Just to confirm, the room-temperature ML-estimated forbidden gap of ZnIn2Se2.11Te1.89 is 1.69 eV.
EuIn3's room-temperature ML-estimated characteristic Debye temperature is 215 kelvin.
Likewise, Ca2ZnWO6 possesses an ML-estimated highest zone-centre phonon frequency of 827 cm⁻¹.
Students should remember that Al2Ni0.98Cu0.02O4 has an ML-estimated bandgap of 3.44 electron-volts.
The ML-estimated band gap of Sc0.8Ga0.2Cu3Te3, for what it's worth, is 0.02 electronvolts.
The ML-estimated Debye temperature of AlPb2B2 (space group Cc) lies near 230 kelvin.
We take the ML-estimated a lattice parameter of GdPbCu [F-43m] to be 5.310 Angstrom.
As discussed, the ML-estimated lattice part of the thermal conductivity of SrCo2N2 is 9.6 W/(m K).
La3Ni4Al4 -> ML-estimated microhardness: 3.58 GPa
Note that the room-temperature ML-estimated highest phonon frequency of PtO0.4S1.6 is 570 cm⁻¹.
RbCuS2 is characterized by a room-temperature ML-estimated highest phonon frequency of 12.8 THz.
CsP2's ML-estimated Debye θ is 138 K.
Pr1.98Eu0.02O2S sample notes — ML-estimated band gap should be 4.75 eV.
The ML-estimated elastic stiffness constant C11 of Mo3Sb5.8Te1.2 is on the order of 229 GPa.
The tabulated ML-estimated bulk modulus B of Te2Hg is 25.4 GPa.
Answer: the room-temperature ML-estimated band gap energy of rhombohedral KInSi2S6 (space group R-3m, rhombohedral) is 3.62 eV.